Machine-learning estimates (not calculations):

magnesium orthophosphate (P21/c, #14) by ML-r2SCAN → ε∞ 2.5
La3Ga2Se7 (P3) by ML-r2SCAN+rVV10 → incompressibility 52 GPa
K3SBr (P63/mmc) by ML-HSE06 → predicted band gap Eg 3.0 eV
BiIn3Sc12 (P4/mmm, #123) by ML-r2SCAN → plasma frequency ωp 2.4 eV